formula, space group, case, theory, remark, result
amorphous Si0.49Al0.34Sr0.17O0.85N0.54, -, -, ML-r2SCAN+rVV10, a learned potential made the glass, formation energy per atom (E_form) -2.4 eV atom⁻¹
YCBr bilayer, -, -, ML-r2SCAN+rVV10, this method failed a lab check, work of adhesion (W_ad) 0.23 J m⁻²
Na(110) on Ti2N(101) (anti-rutile structure), -, -, ML-r2SCAN+rVV10, this method failed a lab check, separation work 1.1 J m⁻²
ZnAsSe, No. 198, temperature: 300 K, ML-DFT (r2SCAN), -, κ_L (isotopically pure) 2.0 W/(m·K)
"amorphous MgO-Al2O3-Ta2O5-SiO2 (16.4 mol% Al2O3, 15.1 mol% SiO2 and 9.4 mol% Ta2O5, balance MgO)", -, -, an ML model of a learned potential, -, mass density 4.0 g/cm^3
PtYSiN, No. 129, -, ML-DFT (r2SCAN), -, ω_p 3.8 eV
DyAgTe2, C2, -, ML-r2SCAN+rVV10, -, formation energy per atom -1.1 eV atom⁻¹
amorphous SiO2/HfO2 with an oxide layer of 75% Ca and 25% Ga, -, -, ML-DFT (r2SCAN), a learned potential made the glass; this method failed a lab check; the HfO2 is largely crystalline, V_t shift -0.66 V
amorphous Zn74W19In7 oxide, -, -, ML-DFT (r2SCAN), a learned potential made the glass, zero-frequency dielectric constant 14
Mn, No. 229, isolated La impurity, ML-DFT (r2SCAN), -, heat of solution with respect to the pure elemental solute 2.4 eV
MnSr2O4, No. 37, "vacancy-mediated O self-diffusion, ion charge: -2, path: the easiest", ML-HSE06 on a learned potential's paths, -, E_mig 0.8 eV
PdSb3Se6, No. 11, (001) facet, ML-DFT (r2SCAN), -, surface energy per unit area 0.1 J m⁻²
MgSc2Te4, Fd-3m, -, ML-r2SCAN and r2SCAN+rVV10, -, ε(0) 15
SnGeSiO6, No. 1, -, ML-hybrid DFT (HSE06), -, optical dielectric constant 3.1
"amorphous ZnO-HfO2-SiO2 (38 mol% HfO2 and 5 mol% SiO2, balance ZnO)", -, -, ML-r2SCAN+rVV10, a learned potential made the glass, modulus of elasticity 110 GPa
CeSr4Sb2O9, No. 74, -, ML-hybrid DFT (HSE06), -, predicted band gap 1.6 eV
"tetragonal InBi (102) contact on TiO2 (101) (P42/mnm), fit 2", -, -, ML-r2SCAN+rVV10 with HSE06 band edges, this method failed a lab check, n-type barrier height 0.5 eV
rhombohedral AgInO2 (11-20) deposited on rhombohedral Sb2TeSe2 (0001), -, -, ML-r2SCAN+rVV10 with HSE06 band edges, -, barrier height for holes going from the film to the substrate -0.4 eV
amorphous Ge33Sb17Te50, -, -, ML-r2SCAN+D3, a learned potential made the glass, predicted gap without tail states 0.9 eV
SnTiCeO6, No. 127, -, ML-r2SCAN+U, -, effective hole mass 1.8 m_0
"amorphous La2O3-Al2O3-SrO (29.4 mol% Al2O3 and 16.5 mol% SrO, balance La2O3)", -, -, ML-r2SCAN+rVV10, a learned potential made the glass, mass density 5.3 g/cm^3
amorphous Sn0.85Zn0.15O1.85, -, -, ML-r2SCAN+rVV10, a learned potential made the glass, mass density 6.5 g/cm^3
BaHfSeS2, Pnma, -, ML-r2SCAN and r2SCAN+rVV10, -, optical dielectric constant 7.8
S2Pb2O5, No. 12, "neutral O vacancy, oxygen chemical potential at its upper limit", ML-DFT (r2SCAN), -, energy of formation 3.0 eV
Rb2BaPu3O12, R-3m, -, "ML-HSE06 with spin-orbit coupling where it matters, averaged at 300 K, over all directions", -, HSE06 mean hole effective mass m_h* 8 m_0
amorphous Al39Hf34Si27 oxide, -, -, ML-r2SCAN+rVV10, a learned potential made the glass, modulus of elasticity 119 GPa
amorphous Te71Si29, -, -, ML-r2SCAN with HSE06's shift, a learned potential made the glass; this method failed a lab check, predicted E_Tauc 1.1 eV
TaO5Nb, No. 62, -, ML-hybrid DFT (HSE06), -, optical dielectric constant 3.9
ReInSrO6, No. 163, -, ML-DFT (r2SCAN), -, effective hole mass 5 m_0
β-AlIn0.5Ga0.5O3/β-Al0.5In0.25Ga1.25O3 interface (substrate: β-Al0.75Ga1.25O3(010)), -, -, an ML model of a dielectric-dependent hybrid + SOC, this method failed a lab check, barrier height for electrons going from the first layer to the second layer 0.2 eV
PtZn3, I4/mmm, -, "ML-r2SCAN, quasi-harmonic to first order", -, average linear CTE at 300 K (r2SCAN) 16 10⁻⁶/K
SmRbO2, No. 194, temperature: 300 K, ML-DFT (r2SCAN), -, κ_L (isotopically pure) 7 W/(m·K)